Surrogate-model predictions for known or invented materials

According to ML-r²SCAN, orthorhombic Zr4IrNi (Pmm2) has a 44 component of the elastic stiffness tensor in Voigt notation of 24 GPa.